Al₃Sc(111)/C(110) (diamond type) interface; ML-r2SCAN+rVV10 (remark: this method failed a lab check); metal–substrate work of adhesion Wa (not exceeding 2σ_metal): 3.0 J m⁻²
Cu(111)/fluorite-type ThO₂(110) interface; ML-r2SCAN+rVV10 (remark: this method failed a lab check); metal–substrate work of adhesion Wa (not exceeding 2σ_metal): 1.0 J m⁻²
Li(110)/andalusite-type Al₂SiO₅(001) interface; ML-r2SCAN+rVV10 (remark: this method failed a lab check); metal–substrate work of adhesion Wa (not exceeding 2σ_metal): 1.1 J m⁻²
Cu₃Au(111)/Ta-terminated CuAl2-type Ta₂B(001) interface; ML-r2SCAN+rVV10 (remark: this method failed a lab check); metal–substrate work of adhesion Wa (not exceeding 2σ_metal): 3.3 J m⁻²
Pt3Sn(111) on ZrO2(101) (tetragonal zirconia structure); ML-r2SCAN+rVV10 (remark: this method failed a lab check); metal–substrate work of adhesion Wa (not exceeding 2σ_metal): 0.9 J m⁻²
K(110)/niobium monoxide-type NbO(110) interface; ML-r2SCAN+rVV10 (remark: this method failed a lab check); metal–substrate work of adhesion Wa (not exceeding 2σ_metal): 0.28 J m⁻²
Ag(001)/B-terminated aluminium diboride-type MgB₂(10−14) interface; ML-r2SCAN+rVV10 (remark: this method failed a lab check); metal–substrate work of adhesion Wa (not exceeding 2σ_metal): 1.7 J m⁻²
K(110)/B-terminated aluminium diboride-type NbB₂(0001) interface; ML-r2SCAN+rVV10 (remark: this method failed a lab check); metal–substrate work of adhesion Wa (not exceeding 2σ_metal): 0.26 J m⁻²